Calculated results with some random noise added

| crystal | symmetry | system | method | remark | result |
|---|---|---|---|---|---|
| baddeleyite-type HfO₂ | - | V_O–Sn_Hf complex | approximate HSE06 | - | (1-/0) CTL above the VBM 4.79 eV |
| rutile GeO2 | P42/mnm | Al on Ge's site next to Al on Ge's site | approximate HSE06 | - | (1-/0) CTL above the VBM -0.2 eV |
| sapphire (Al₂O₃) | - | Ga_Al–F_O complex | approximate HSE06 | - | (1-/1+) CTL above the VBM 6.82 eV |
| Si-I | - | Sn_Si–In_Si complex | approximate HSE06 | at or just beyond a band edge in HSE06 | (0/1+) CTL above the VBM 0.23 eV |
| HfZrO₄ | Pc | Y_Zr–Sc_Hf complex, modeled as an ordered alloy | approximate HSE06 | the host may rearrange around Sc_Hf–Y_Zr(+1) | (0/1+) CTL above the VBM 0.93 eV |
| β-Si₃N₄ | - | Oᵢ–B_Si complex | approximate HSE06 | B_Si–O_i(0) can rearrange into a lower defect; B_Si–O_i can rearrange into a lower defect | (1-/0) CTL above the VBM 1.52 eV |
| 4H-SiC | P63mc | B on C's site next to interstitial F | approximate HSE06 | - | (1+/2+) CTL above the VBM 0.59 eV |
| quartz (SiO₂) | P3₂21 | Cuᵢ–N_O complex | approximate HSE06 | - | (1+/2+) CTL above the VBM 0.71 eV |